Machine-learning estimates, not calculations

Q: What does ML-predicted r²SCAN+rVV10 give for a ZrRu (100) (Pm$\bar{3}$m)/SrAg$_{5}$ (11$\bar{2}$1) (P6/mmm) stack?
A: The ideal work of separation is 2.7 J/m².

Q: What does ML-predicted r²SCAN+rVV10 give for a NdCd (100) (Pm$\bar{3}$m)/K (111) (Im$\bar{3}$m) stack?
A: The ideal work of separation is 0.8 J/m².

Q: What does ML-predicted r²SCAN+rVV10 give for a Cr$_{2}$AlC (10$\bar{1}$0) (P6$_{3}$/mmc)/AlInAs$_{2}$ (100) (P$\bar{4}$m2) [zincblende (110)] stack (remark: this method failed a lab check: work of separation)?
A: The ideal work of separation is 1.2 J/m².

Task: estimate the ML-predicted r²SCAN+rVV10 result for a Li (110) (Im$\bar{3}$m)/NbC (100) (Fm$\bar{3}$m) stack.
Answer: ideal work of separation 1.8 J/m²

Q: What does ML-predicted r²SCAN+rVV10 give for a LaGa$_{2}$ (10$\bar{1}$2) (P6/mmm)/ScPd$_{3}$ (100) (Pm$\bar{3}$m) stack?
A: The ideal work of separation is 2.9 J/m².

Task: estimate the ML-predicted r²SCAN+rVV10 result for P-62m Pd2Ge(11-21) on Pnma LaFeO3(110) (remark: this method failed a lab check: work of separation).
Answer: ideal work of separation 1.3 J/m²

Q: What does ML-predicted r²SCAN+rVV10 give for Pm-3m CoGa(110) on Pm-3m LuPd(110)?
A: The ideal work of separation is 2.9 J/m².

Task: estimate the ML-predicted r²SCAN+rVV10 result for a Hf$_{2}$Ge (101) (I4/mcm)/MgO$_{2}$H$_{2}$ (0001) (P$\bar{3}$m1) stack (remark: this method failed a lab check: work of separation).
Answer: ideal work of separation 0.7 J/m²

Q: What does ML-predicted r²SCAN+rVV10 give for a NbGa$_{3}$ (001) (I4/mmm)/KBr (100) (Fm$\bar{3}$m) stack (remark: this method failed a lab check: work of separation)?
A: The ideal work of separation is 0.3 J/m².

Task: estimate the ML-predicted r²SCAN+rVV10 result for a Cu$_{6}$Sn$_{5}$ (001) (C2/c)/ScNiSb (110) (F$\bar{4}$3m) stack (remark: this method failed a lab check: work of separation).
Answer: ideal work of separation 1.9 J/m²

Task: estimate the ML-predicted r²SCAN+rVV10 result for In (101) in contact with Ta$_{2}$O$_{5}$ (110) (B-type pentoxide type) (remark: this method failed a lab check: a work of adhesion's change between two substrates).
Answer: ideal work of separation 0.8 J/m²

Task: estimate the ML-predicted r²SCAN+rVV10 result for a MnPd (001) (P4/mmm)/ZrB$_{2}$ (11$\bar{2}$0) (P6/mmm) stack.
Answer: ideal work of separation 4 J/m²

Task: estimate the ML-predicted r²SCAN+rVV10 result for a VIr$_{3}$ (111) (Pm$\bar{3}$m)/MoP (0001) (P$\bar{6}$m2) stack.
Answer: ideal work of separation 5.7 J/m²

Task: estimate the ML-predicted r²SCAN+rVV10 result for Pmn21 WTe2(001) on P-3m1 SrMg2Sb2(10-11) (remark: this method failed a lab check: work of separation).
Answer: ideal work of separation 0.3 J/m²

Task: estimate the ML-predicted r²SCAN+rVV10 result for an InTe (110) (Fm$\bar{3}$m)/Mo$_{2}$C (101) (Pbcn) stack.
Answer: ideal work of separation 2.2 J/m²

Q: What does ML-predicted r²SCAN+rVV10 give for a BiTaO$_{4}$ (110) (Pnna)/SnO$_{2}$ (100) (P4$_{2}$/mnm) stack?
A: The ideal work of separation is 1.8 J/m².

Task: estimate the ML-predicted r²SCAN+rVV10 result for Fm-3m Co(111) on Pm-3m HoHg(111).
Answer: ideal work of separation 2.9 J/m²

Task: estimate the ML-predicted r²SCAN+rVV10 result for a film of rhombohedral Bi(0001) on cubic K2PtCl6(111) (remark: this method failed a lab check: work of separation).
Answer: ideal work of separation 0.3 J/m²

Task: estimate the ML-predicted r²SCAN+rVV10 result for a TaB$_{2}$ (10$\bar{1}$1) (P6/mmm)/Cu$_{6}$Sn$_{5}$ (001) (C2/c) stack.
Answer: ideal work of separation 2 J/m²

Task: estimate the ML-predicted r²SCAN+rVV10 result for a Rh$_{2}$P (110) (Fm$\bar{3}$m)/NdRhO$_{3}$ (100) (Pnma) stack (remark: this method failed a lab check: work of separation).
Answer: ideal work of separation 2.2 J/m²

Task: estimate the ML-predicted r²SCAN+rVV10 result for a La (0001) (P6$_{3}$/mmc)/RbLaSe$_{2}$ (0001) (R$\bar{3}$m) stack (remark: this method failed a lab check: work of separation).
Answer: ideal work of separation 0.2 J/m²

Q: What does ML-predicted r²SCAN+rVV10 give for a TbN (100) (Fm$\bar{3}$m)/Gd$_{3}$GaO$_{6}$ (110) (Cmc2$_{1}$) stack?
A: The ideal work of separation is 1.2 J/m².

Task: estimate the ML-predicted r²SCAN+rVV10 result for C2/c Cu6Sn5(100) on Fm-3m Ag(110).
Answer: ideal work of separation 1.8 J/m²

Q: What does ML-predicted r²SCAN+rVV10 give for a PdTe (10$\bar{1}$0) (P6$_{3}$/mmc)/PtAl (100) (P2$_{1}$3) stack?
A: The ideal work of separation is 1.3 J/m².